Estimates for ideal, clean interfaces

## tetragonal ZnGeAs2(101) with an orthorhombic Zr2Se(010) overlayer
ML-predicted r²SCAN+rVV10 results
remark: this method failed a lab check: work of separation
work of separation: 1.88 J/m²